Values estimated by a neural network for possibly hypothetical materials (not first-principles results)

ML-r2SCAN gives a neutral Sm monovacancy in orthorhombic BaSmCuS3 [No. 63] (samarium-rich environment) a defect formation energy of 8.14 eV. ML-r2SCAN predicts that a neutral P monovacancy in rhombohedral KInSnP2 [No. 160] (phosphorus-rich environment) has a defect formation energy of 2.27 eV. ML-r2SCAN predicts that a neutral Sn monovacancy in tetragonal Ga2SnTe [No. 122] (tin-rich environment) has a defect formation energy of 1.91 eV. ML-r2SCAN predicts that a neutral Sc monovacancy in rhombohedral ScMo [No. 166] (scandium-rich environment) has a defect formation energy of 2.51 eV. ML-r2SCAN gives a neutral Mg monovacancy in rhombohedral Ba4Mg3Al2Au3 [No. 166] (magnesium-rich environment) a defect formation energy of 0.89 eV. ML-r2SCAN predicts that a neutral N monovacancy in rhombohedral Li2Ti3SnN4 [No. 166] (nitrogen-rich environment) has a defect formation energy of 3.06 eV. ML-r2SCAN+D4 predicts that a neutral S monovacancy in monoclinic PdAgS4 [No. 10] (sulfur-rich environment) has a defect formation energy of 0.57 eV. ML-r2SCAN predicts that a neutral O vacancy in K3VO4 [Pnma] (O-rich) has a defect formation energy of 5.46 eV. ML-r2SCAN gives a neutral Al monovacancy in orthorhombic YScAl2Zn4 [No. 62] (aluminum-rich environment) a defect formation energy of 1.72 eV. ML-r2SCAN gives a neutral O monovacancy in triclinic Sc2Si4O11 [No. 2] (oxygen-rich environment) a defect formation energy of 5.44 eV. ML-r2SCAN predicts that a neutral O vacancy in La2O2Te [I4/mmm] (O-rich) has a defect formation energy of 6.94 eV. ML-r2SCAN predicts that a neutral Ag monovacancy in cubic Cu4AgSb [No. 216] (silver-rich environment) has a defect formation energy of 0.47 eV. ML-r2SCAN predicts that a neutral Ag monovacancy in cubic AgVF6 [No. 206] (silver-rich environment) has a defect formation energy of 1.52 eV. ML-r2SCAN gives a neutral Ag monovacancy in tetragonal Sr2NiAgN [No. 123] (silver-rich environment) a defect formation energy of 0.60 eV. ML-r2SCAN predicts that a neutral Mg vacancy in MgPtTlH2 [P63/mmc] (Mg-rich) has a defect formation energy of 1.82 eV. ML-r2SCAN gives a neutral N monovacancy in monoclinic ordered La4TeSe0.5S1.5N2 [No. 12] (nitrogen-rich environment) a defect formation energy of 2.85 eV. ML-r2SCAN predicts that a neutral O monovacancy in tetragonal Mg2Ti7C7O2 [No. 139] (oxygen-rich environment) has a defect formation energy of 5.80 eV. ML-r2SCAN gives a neutral Sr monovacancy in γ-SrRh2As2 (strontium-rich environment) a defect formation energy of 2.57 eV. ML-r2SCAN predicts that a neutral Co vacancy in CoZr3S6 [P31m] (Co-rich) has a defect formation energy of 0.32 eV. ML-r2SCAN+rVV10 gives a neutral S monovacancy in triclinic In6Fe2Hg6S17 [No. 2] (sulfur-rich environment) a defect formation energy of 1.58 eV. ML-HSE06+D3 gives a neutral S monovacancy in monoclinic Bi2Sc4S9 [No. 11] (sulfur-rich environment) a defect formation energy of 1.84 eV. ML-r2SCAN gives a neutral Ge monovacancy in tetragonal Cu2HgGeS4 [No. 121] (germanium-rich environment) a defect formation energy of 3.10 eV. ML-r2SCAN predicts that a neutral Ta monovacancy in rhombohedral Li2TaPO6 [No. 146] (tantalum-rich environment) has a defect formation energy of 15.81 eV. ML-r2SCAN predicts that a neutral Zr monovacancy in monoclinic GaZr6N3 [No. 11] (zirconium-rich environment) has a defect formation energy of 2.57 eV.